## CaCu₂F₁₂ (C2)
ML-r2SCAN+rVV10 and r2SCAN results
(k_t²)_max: 1.4 %